All values below are estimates from a machine-learned model of what the named method would give, not calculations or measurements. Some random noise has been added.

Q: What is the surrogate DFT (r2SCAN) separation energy per unit area (after relaxation, impurity kept on the side that minimizes the energy) for Ni (111) in contact with Ga<sub>2</sub>O<sub>3</sub> (0001) (corundum structure) across an interface containing Si impurities at 1.2e15 cm⁻² (remark: not checked against measurements)? A: 1.1 J/m2.
The relaxed work of separation obtained with surrogate DFT (r2SCAN) for a film of CuZn (110) on N-terminated TaN (0001) (tungsten carbide structure) with 4.0 atoms of H per square nanometre at the interface (remark: not checked against measurements) is 1.15 J/m2.
The surrogate r²SCAN+rVV10 prediction for the relaxed separation work (lower of the values for leaving the impurity on the film or on the substrate) of Ag (111) on Mo-terminated Mo<sub>2</sub>B (001) (CuAl2 type) with 0.92 ML of N between them (remark: this method has passed no lab check, and failed one on pairs that react) is 1.0 J/m2.
For reference, the surrogate r²SCAN+rVV10 impurity-modified work of separation for Ag (111) deposited over 9.3 F atoms per square nanometre on ZrO<sub>2</sub> (001) (tetragonal zirconia structure) (remark: this method failed a lab check: a work of adhesion's change between two substrates) is 1.3 J/m2.
Result for Ir (001) in contact with Bi<sub>2</sub>O<sub>3</sub> (010) (bismite type) across an interface containing O at a dose of 2.5e14 cm^-2 (remark: not checked against measurements), surrogate DFT (r2SCAN) level, relaxed adhesion energy (work per area to split the interface, minimized over which surface keeps the impurity): 0.8 J/m2.
In the surrogate r²SCAN+rVV10 description of W (110) on TaN (10-10) (tungsten carbide structure) with 3.6 H atoms per square nanometre where the two meet (remark: this method has passed no lab check, and failed one on pairs that react), the work of adhesion (energy per area to part the interface into relaxed surfaces, leaving the impurity where the energy is lower) is about 2.6 J/m2.
For reference, the surrogate DFT (r2SCAN) interfacial work of separation (both surfaces relaxed, impurity retained by the one that binds it more strongly) for the Zn (0001)/TiSi<sub>2</sub> (001) (C49 structure) boundary decorated with F at 8.4 atoms per nm² (remark: not checked against measurements) is 0.15 J/m2.
In the surrogate DFT (r2SCAN) description of Au (001) in contact with Al-terminated Nb<sub>2</sub>AlC (0001) (211 MAX type) across an interface containing 5.0 atoms of N per square nanometre (remark: not checked against measurements), the relaxed work of separation (cost per unit area of detaching the film, with the impurity on the more favourable face) is 2.26 J/m2.
With surrogate r²SCAN+rVV10, the work of adhesion (energy per area to part the interface into relaxed surfaces, leaving the impurity where the energy is lower) for PtCoO<sub>2</sub> (01-12) (delafossite type) coated with Nb (110), with S at 1.06 monolayer coverage at the boundary (remark: this method has passed no lab check, and failed one on pairs that react) is about 0.69 J/m2.
